# Predictions of a model fitted to DFT for known or invented materials (not simulated directly)

We ran ML-r2SCAN and r2SCAN+rVV10 on Li2HfAl3Cl3O6 [I4mm] and found that its clamped-ion dielectric permittivity ε(∞) is 3.1. We ran ML-DFT-HSE06 on K3VO2(TeO4)2 [P21] and found that its clamped-ion dielectric permittivity ε(∞) is 2.8. We ran ML-DFT-r2SCAN on AlInTe3 [P61] and found that its r2SCAN-calculated ε_inf is 7.9. When Sr7KAs3Te3 [R3] is calculated with ML-DFT-r2SCAN, the r2SCAN-calculated ε_inf is 6.2. We ran ML-DFT-r2SCAN on MgYLuS4 [Imma] and found that its clamped-ion dielectric permittivity ε(∞) is 5.0. We ran ML-DFT-HSE06 on CdCN3H6I3 [Cc] and found that its clamped-ion dielectric permittivity ε(∞) is 3.3. We ran ML-DFT-HSE06 on Rb7BaSbTe3 [Immm] and found that its clamped-ion dielectric permittivity ε(∞) is 4.2. When NaSrVO4 [I-4] is calculated with ML-DFT-r2SCAN, the r2SCAN-calculated ε_inf is 3.0.